These calculated values have been blurred a little, so none is exact

corundum (Al2O3), complex formed by a substitutional Mg impurity at the Al site and a substitutional N impurity at the O site | approximate HSE06 | transition level ε(+/0) measured from the VBM: 2 eV